Surrogate-model predictions

Pbcn W2C(010) on Fm-3m PtIn2(111) by ML-estimated r2SCAN+rVV10 => work of separation 2.68 J/m²
Im-3m Na(110) on Pnma BaCu2Se2(001) by ML-estimated r2SCAN+rVV10 (remark: this method failed a lab check: work of separation) => work of separation 1.25 J/m²
Rb₂P₃ (001)/CaO₂ (001) interface by ML-estimated r2SCAN+rVV10 => work of separation 0.39 J/m²
Fm-3m Cu(110) on Im-3m Ta(100) by ML-estimated r2SCAN+rVV10 => work of separation 4.06 J/m²